Estimates for ideal, clean interfaces

Task: estimate the ML-estimated r²SCAN+rVV10 result for tetragonal Ba2ZnN2 (110) on orthorhombic Zn2SnO4 (001) [spinel (100)].
Answer: work of separation W_sep 2.2 J/m^2

Q: What does ML-estimated r²SCAN+rVV10 give for Pm-3m HoMg(100) on I4/mmm Na2HgO2(001) (remark: this method failed a lab check: work of separation)?
A: The work of separation W_sep is 2.48 J/m^2.

Task: estimate the ML-estimated r²SCAN+rVV10 result for cubic Nb3Pt (110) on cubic Fe (110).
Answer: work of separation W_sep 4.91 J/m^2

Task: estimate the ML-estimated r²SCAN+rVV10 result for tetragonal Ni2B (110) on hexagonal Zr5Al3C (0001).
Answer: work of separation W_sep 4.3 J/m^2